Estimated by a model fitted to DFT

Within estimated r2SCAN+rVV10, a CaNb₂O₄(010) [Pbcm]/Ag₂SeO₄(001) [Fddd] stack is found to have a work of separation of 1.4 J/m². Within estimated r2SCAN+rVV10, a Nb₃Sn(100) [Pm3̄n]/Pd₃S(001) [Cmcm] stack is found to have a work of separation of 3.9 J/m². Within estimated r2SCAN+rVV10, P4/mbm Nb3Si2(100) on P4/mmm FePd(001) is found to have a work of separation of 5.4 J/m². Within estimated r2SCAN+rVV10, P63/mcm Y5Si3(10-10) on P4/nmm PrOCl(001) (remark: this method failed a lab check: work of separation) is found to have a work of separation of 0.7 J/m². Within estimated r2SCAN+rVV10, Pm-3m KMgF3(110) on Fd-3m Mg2GeO4(110) is found to have a work of separation of 2.3 J/m². Within estimated r2SCAN+rVV10, a Ti₃SiC₂(0001) [P6₃/mmc]/LaRh₂(110) [Fd3̄m] stack is found to have a work of separation of 4.8 J/m². Within estimated r2SCAN+rVV10, a TmMg(100) [Pm3̄m]/TiC(100) [Fm3̄m] stack is found to have a work of separation of 2.5 J/m². P-3m1 PtSe2(0001) on I4/mmm Ca4P2O(001) was studied in estimated r2SCAN+rVV10 (remark: this method failed a lab check: work of separation), where its work of separation equals 0.7 J/m². Within estimated r2SCAN+rVV10, Pm-3m YMg(111) on P-6m2 InSe(0001) (remark: this method failed a lab check: work of separation) is found to have a work of separation of 2.3 J/m². a TiSe(101̄0) [P6₃/mmc]/PdGa(100) [P2₁3] stack was studied in estimated r2SCAN+rVV10, where its work of separation equals 1.2 J/m². a ScRh₃(100) [Pm3̄m]/GaAs(100) [F4̄3m] stack was studied in estimated r2SCAN+rVV10 (remark: this method failed a lab check: work of separation), where its work of separation equals 3.7 J/m². Within estimated r2SCAN+rVV10, a HfB₂(0001) [P6/mmm]/ScSi(111) [Cmcm] stack is found to have a work of separation of 3.7 J/m². Within estimated r2SCAN+rVV10, a ZrTe(101̄1) [P6̄m2]/BaSiO₃(001) [P2₁2₁2₁] stack (remark: this method failed a lab check: work of separation) is found to have a work of separation of 1.2 J/m². P21/m TaS3(10-2) on Fm-3m CaO(100) was studied in estimated r2SCAN+rVV10 (remark: this method failed a lab check: work of separation), where its work of separation equals 0.3 J/m². Within estimated r2SCAN+rVV10, Fm-3m Ag(111) on Fm-3m Rh(100) is found to have a work of separation of 3.3 J/m². a NaO(101̄0) [P6̄2m]/Rb₂Te(110) [Fm3̄m] stack was studied in estimated r2SCAN+rVV10, where its work of separation equals 0.9 J/m².